At the ML-r²SCAN+rVV10 level, Sn0.4Bi0.31Ge0.29O1.845 glass (remark: a learned potential made the glass) shows a volumetric mass density of 6.57 g/cc. According to ML-r2SCAN, orthorhombic Au3Th3Sb4 (space group C222_1) has a low-frequency dielectric constant of 32.0. At the ML-r2SCAN level, the (10-1) surface of monoclinic Cu2USc6Rb4O17 (space group C2) shows a specific surface energy of 0.74 J/m^2. According to ML-r2SCAN, the (110) surface of CeThN2Te (space group I4mm) (from the bulk band edges) has an E_vac − E_VBM of 4.57 eV.